Surrogate-model predictions

surrogate r2SCAN+rVV10 predicts that Pm-3m SrZrO3(100) on Pnma Li3PO4(101) has a work of separation W_sep of 1.29 J m-2.

surrogate r2SCAN+rVV10 predicts that the Y (0001)/Ta-terminated tungsten carbide-type TaN (0001) interface (remark: this method has passed no lab check, and failed one on pairs that react) has a work of separation W_sep of 3.53 J m-2.

surrogate r2SCAN+rVV10 gives Nb2Se (100) on a Te2SO7 (010) substrate (remark: this method failed a lab check: work of separation) a work of separation W_sep of 0.56 J m-2.

surrogate r2SCAN+rVV10 gives tetragonal MoO2 (101) on a ZrTe (10-11) substrate a work of separation W_sep of 3.27 J m-2.